Values estimated by a neural network for materials that may not exist (not first-principles results):

ML-r2SCAN+rVV10 with HSE06 band edges run on cubic CeO₂(110) on top of tetragonal AlInP₂(100) [zincblende (110)], fit 3 finished: VBO (CeO₂ − AlInP₂) = -2.41 eV
ML-r2SCAN+rVV10 with HSE06 band edges run on film of hexagonal Tm(101̄0) on cubic Cs₂SnCl₆(110) (remark: this method failed a lab check; 4f levels left out) finished: electron injection barrier = -0.15 eV
ML-r²SCAN run on RbLa(CS3)2 (space group C2/c) finished: CBM effective mass = 1.94 m₀
ML-r²SCAN run on PuAlCdInAg₂O₈ (space group P1) finished: effective mass of a hole (m*h) = 5.5 m₀
ML-HSE06 run on TaTeP (space group R3m) finished: estimated energy band gap = 0.00 eV
ML-r2SCAN+rVV10 run on amorphous Si₀.₇₇Ti₀.₁₆B₀.₀₇O₁.₃₆N₀.₄₁ (remark: a learned potential made the glass) finished: tensile modulus = 95 GPa
ML-HSE06 run on AgSbS2 (space group C2/c), Rh on Sb's site (remark: further charges may be stable) finished: charge-state transition level (0/-) referenced to the VBM = 0.86 eV
ML-r²SCAN run on Pd₂Pt₆B (space group Fm3̄m) finished: modulus of rigidity (G) = 36.5 GPa
ML-r2SCAN+rVV10 run on BaIn₂Ag₂Te₃S₂ (space group P1) finished: ΔHf = -0.76 eV atom⁻¹
ML-HSE06 run on Mg4Al6NiO14 (space group P21) finished: ε∞ = 2.95
ML-r2SCAN+rVV10 run on RbNbMoSeS₃ (space group Pmm2) finished: ΔHf = -1.24 eV atom⁻¹
an ML model of an optimally tuned hybrid with spin-orbit coupling run on KFeAs (space group P4/nmm) finished: estimated energy band gap = 1.04 eV
ML-r2SCAN with HSE06 band edges run on NaYZn(SO₄)₃ (space group R3c), samarium replacing yttrium, defect formation energy minimized over growth conditions (remark: further charges may be stable) finished: formation energy (EF = Eg/2) = 0.08 eV
ML-r²SCAN run on MoPt2Cu (space group P3121) finished: plasma frequency ωp = 3.43 eV
ML-HSE06 run on LiCrHfSe₄ (space group Ima2) finished: estimated energy band gap = 1.37 eV
ML-r2SCAN+rVV10 with HSE06 band edges run on Ag₂CdSnSe₂S₂ (space group Fmm2), nitrogen replacing sulfur, defect formation energy minimized over growth conditions (remark: further charges may be stable) finished: formation energy (EF = Eg/2) = 3.57 eV
ML-r2SCAN+U run on TiNb₂SnPt₂O₁₃ (space group P2₁/m) finished: CBM effective mass = 1.00 m₀
ML-r2SCAN+rVV10 run on amorphous B₀.₁₁C₀.₅₆H₀.₃₃ (density 2.462 g/cm³) (remark: a learned potential made the glass) finished: tensile modulus = 375 GPa
ML-r²SCAN run on RhPt₃Ga (space group Cmcm) finished: plasma frequency ωp = 3.78 eV
ML-HSE06 run on Sc₄Hf₃N₈ (space group P4₁32) finished: estimated energy band gap = 1.39 eV
ML-GGA-PBEsol run on CrSb₂ (space group C2/c) finished: bulk elastic modulus = 76 GPa
ML-r2SCAN+rVV10 run on amorphous ZrO₂-Bi₂O₃ (molar ratio 85.7:14.3) (remark: a learned potential made the glass) finished: mass per unit volume = 6.37 g/cc
ML-r2SCAN+rVV10 run on K₂AcBiS₄ (space group P2/m) finished: ΔHf = -1.56 eV atom⁻¹
ML-r²SCAN run on Zn₅Se₄ (space group C2/m), one selenium and one zinc atom with their lattice sites swapped, charge: 0 finished: E_f (close antisite pair) = 3.48 eV
ML-r2SCAN+rVV10 run on amorphous TeO₂-SiO₂-ZrO₂ (16 mol% SiO₂ and 9 mol% ZrO₂, balance TeO₂) (remark: a learned potential made the glass) finished: tensile modulus = 50.2 GPa
ML-r2SCAN+rVV10 run on β-Mo₂N(001) covered by orthorhombic Nb₅B₆(010) (remark: this method failed a lab check) finished: interfacial work of separation = 4.90 J m⁻²
ML-r2SCAN+rVV10 run on VN(100)–single-layer arsenene interface finished: work of separation without relaxation = 0.66 J m⁻²
ML-r2SCAN+rVV10 with HSE06 band edges run on Au(111) on Y2Si2O7(111) (thortveitite structure) finished: electron injection barrier = 3.40 eV
ML-r²SCAN run on Ni₂P in contact with GaP(001) finished: specific interfacial energy = 0.98 J m⁻²
ML-r²SCAN run on Pt₃CuZr (space group C2/m) finished: bulk elastic modulus = 212 GPa
ML-r²SCAN run on amorphous Al70Ti30 oxide (remark: a learned potential made the glass) finished: static dielectric constant ε0 = 13.4
ML-HSEsol run on Sr₂BaO₂I₂ (space group C2/m) (remark: without LO-TO splitting) finished: maximum zone-center phonon frequency (no LO-TO splitting) = 466 cm⁻¹